# Neural-network predictions for real and hypothetical materials (not calculations)

When AlSiO3(11-20) surface (space group P-31m) (from the bulk band edges) is calculated with ML-HSE06, the ionization energy is 7.94 eV. When the (12-1) surface of YAs2 (space group P21/c) (from the bulk band edges) is calculated with ML-HSE06, the ionization energy is 4.36 eV. When the (100) surface of Rb2ZnCl4 (space group Pnma) (from the bulk band edges) is calculated with ML-r2SCAN+rVV10, the ionization energy is 6.62 eV. When thallium tin triiodide(100) surface (space group P4/mbm) (from the bulk band edges) is calculated with ML-r2SCAN+rVV10, the ionization energy is 5.24 eV. When BeSnAsP(010) surface (space group Cc) (from the bulk band edges) is calculated with ML-r2SCAN, the ionization energy is 5.15 eV. When the (110) surface of Cu2CdGeTe4 (space group I-42m) (from the bulk band edges) is calculated with ML-HSE06, the ionization energy is 5.45 eV. When a (111) slab of scandium magnesium selenide Sc2MgSe4 (space group Fd-3m) (from the bulk band edges) is calculated with ML-HSE06, the ionization energy is 5.58 eV. When a (001) slab of actinium iridium fluoride AcIrF7 (space group P21) (from the bulk band edges) is calculated with ML-HSE06, the ionization energy is 9.13 eV. We ran ML-r2SCAN+rVV10 on the (11-20) surface of O2Se (space group P63mc) (from the bulk band edges) and found that its ionization energy is 6.87 eV. When the (110) surface of Ag3VSe2O2 (space group Cmm2) (from the bulk band edges) is calculated with ML-HSE06, the ionization energy is 5.53 eV. We ran ML-r2SCAN on the (11-1) surface of Ag4P2Se7 (space group C2/c) (from the bulk band edges) and found that its ionization energy is 5.40 eV. When a (110) slab of magnesium gallium telluride MgGa2Te4 (space group I-4) (from the bulk band edges) is calculated with ML-r2SCAN, the ionization energy is 5.84 eV.